Y₂CuAl₈ in #123 by ML-DFT (r2SCAN) => ΔHf -0.36 eV/atom